Machine-learning estimates, not calculations

{"compound": "Pm-3m SmRh(100) on P63/mcm Nb5N6(10-10)", "method": "ML-r²SCAN+rVV10", "interfacial work of separation [J m⁻²]": 3.96}
{"compound": "pseudobrookite-structured Ta3N5(110)–In(101) interface", "method": "ML-r²SCAN+rVV10", "remark": "this method failed its lab check", "interfacial work of separation [J m⁻²]": 0.9}